Task: estimate the ML-r2SCAN+rVV10 result for double-layer TaOBr2 (remark: this method failed a lab check).
Answer: separation energy per unit area 0.234 J m-2